Machine-learning estimates, not calculations

At the surrogate HSE06 level, a Zr vacancy beside a La_Zr substitution in ZrSiO4 [I41/amd] (remark: shallow levels aren't counted) shows a -1/-3 charge-state transition energy above the VBM of 1.9 eV.
According to ML-estimated HSE06, interstitial H next to interstitial Mn in β-Si3N4 (remark: shallow levels aren't counted) has a transition level above valence band (+1/0) of 2.74 eV.
At the estimated HSE06 level, Lu at a Zn site next to the Zn vacancy in sphalerite ZnSe (remark: shallow levels aren't counted) shows a transition level above valence band (0/-1) of 0.38 eV.
According to ML-estimated HSE06, interstitial O directly beside Li occupying one Al site in α-Al2O3 [R-3c] (remark: shallow levels aren't counted) has a E(+1/0) − E_VBM of 0.92 eV.
According to ML-estimated HSE06, a nearest-neighbor pair of a Li atom at an interstitial site and an extra, interstitial Cu atom in 4H-SiC [P63mc] (remark: shallow levels aren't counted) has a +2/0 level relative to the VBM of 2.03 eV.
At the ML-predicted HSE06 level, the nearest-neighbour configuration of the Y_Ga substitutional defect and substitutional F on the N site in wurtzite GaN [P63mc] (remark: shallow levels aren't counted) shows a +2/0 level, VBM-referenced of 2.54 eV.
According to surrogate HSE06, the W-on-Al substitution paired with the K-on-Al substitution at nearest-neighbour distance in wurtzite AlN [P63mc] (remark: shallow levels aren't counted) has a +3/+2 charge-state transition energy above the VBM of 0.24 eV.
At the ML-estimated HSE06 level, Fe on Hf's site next to Si on Zr's site in Hf0.5Zr0.5O2 in hafnia's polar orthorhombic form, with Hf and Zr in alternate (001) planes (remark: shallow levels aren't counted) shows a transition level above valence band (-2/-3) of 5.28 eV.